Estimates from a network trained on simulations for possibly hypothetical materials (not calculations)

ML-r²SCAN run on monoclinic Y₃CoSn (P2₁/m) finished: estimated band gap including spin-orbit coupling = 0.00 eV
ML-r²SCAN run on orthorhombic Cu₂TiIn₄ (Cmmm) finished: total DOS at the Fermi energy = 0.368 per eV per atom
ML-r²SCAN and HSE06 run on monoclinic ZnMnAl₄Te₈ (C2) finished: maximum longitudinal piezoelectric coefficient e_33* = 0.06 C/m²
ML-r²SCAN+SOC run on triclinic HAsClF₃ (P-1) finished: conduction-band spin splitting Δ_c = 0.0 meV
ML-r²SCAN run on tetragonal Sc₂NiAl (P4/mmm) finished: longitudinal speed of sound = 6.17 km/s
ML-r²SCAN run on La4Th8Mn2CuP3 (Pmc21) finished: imaginary part of the interband dielectric function at 3 eV = 11.6
ML-r²SCAN run on hexagonal VRh₄Zr₃ (P6/m) finished: bandwidth of the spin-wave dispersion = 106 meV
ML-r²SCAN run on K3TlAg4P16 (Pmc21), at 300 K finished: κ_L along c = 0.51 W/(m·K)
ML-r²SCAN shifted to the HSE06 gap run on monoclinic CaGd₂Mo₄O₁₆ (C2/c) finished: n(0) = 2.11
ML-r²SCAN+U run on MgV3Ni2Sb6O21 (Pc) finished: bandwidth of the spin-wave dispersion = 35 meV
ML-r²SCAN run on monoclinic MgMnFe (P2₁/m) finished: elastic constant C11 = 130 GPa
ML-r²SCAN+rVV10 run on monoclinic MnScInSe₃ (P2₁/m) finished: volume per atom = 25.3 Å3/atom
ML-r²SCAN+rVV10 run on Pm-3m LaAlO3(100) on P4/nmm SmOH(001) finished: dipole-induced potential shift at the interface = -0.45 eV
ML-r²SCAN+rVV10 run on amorphous Ti₀.₄Mg₀.₂₇Nb₀.₂₂Zr₀.₁₁O₁.₈₄ (remark: a learned potential made the glass) finished: average coordination number of the cations = 5.64
ML-r²SCAN run on cubic Na₄Be₃(PO₄)₃Cl (P-43n), 300 K finished: specific-heat-weighted anharmonic phonon linewidth in percent of frequency = 2.16
ML-r²SCAN run on LuAl3O6 (Pca21) finished: energy difference between the first and second conduction bands = 0.69 eV
ML-r²SCAN run on orthorhombic Pt₂NiGe (Fmmm), (010)-oriented surface finished: tensile surface stress τ averaged over in-plane directions = 2.97 N/m
ML-r²SCAN shifted to the HSE06 gap run on La3AgSnB2S10 (P63) finished: ideal PCE at 0.5 μm absorber thickness (direct transitions only) = 8.8 %
ML-r²SCAN run on hexagonal PrPt₃B₂ (P6/mmm) finished: imaginary part of the interband dielectric function at 1 eV = 24.2
ML-r²SCAN run on rhombohedral NaCuF₆ (R-3), 300 K finished: lattice contribution to the thermal conductivity with 100 nm grains = 1.58 W/(m·K)
ML-r²SCAN run on orthorhombic NbZnBi (Fddd) finished: reflectance at the local minimum of the reflection spectrum = 47.0 %
ML-r²SCAN run on orthorhombic Mo₂IrZn (Pmm2) finished: imaginary part of the interband dielectric function at 2 eV = 29.9
ML-r²SCAN+rVV10 run on monoclinic La₂Ge₂O₅Te₂ (C2/c), 300 K finished: median τ of heat-carrying phonons = 9.7 ps
ML-r²SCAN+rVV10 run on monoclinic CeNbS₄ (C2/m) finished: imaginary part of the interband dielectric function at 2 eV = 7.2
ML-r²SCAN+rVV10 run on La₂SiO₅ (10-1) [P2₁/c] on CaCd₂P₂ (10-11) [P-3m1] finished: dipole-induced potential shift at the interface = -0.46 eV
ML-r²SCAN run on tetragonal Cs₂K₄Zn₂O₅ (P4₂/mnm) finished: elastic constant C12 = 31 GPa
ML-r²SCAN run on orthorhombic ordered Ca₂Zn₀.₅Hg₀.₅P₂ (Pnnn) finished: cohesive energy of the solid = 3.46 eV atom⁻¹
ML-r²SCAN run on Au2Al2Bi (I4/mmm) finished: real part of the dielectric function at 633 nm = -16.7
ML-r²SCAN+rVV10 shifted to the HSE06 gap run on Mg2Cd2TeSe3 (P-4m2) finished: estimated absorption onset energy minus bandgap = 0.105 eV
ML-r²SCAN shifted to the HSE06 gap+SOC run on Y2O2S (P-3m1) finished: n(0) = 2.13
ML-r²SCAN run on rhombohedral ScAgAu₂ (R-3m) finished: total DOS at the Fermi energy = 0.452 per eV per atom
ML-r²SCAN run on rhombohedral Ca₂Pt₃Sn (R-3m) finished: mean imaginary dielectric constant ε₂ due to interband transitions at wavelengths of 800 to 2500 nm = 40.8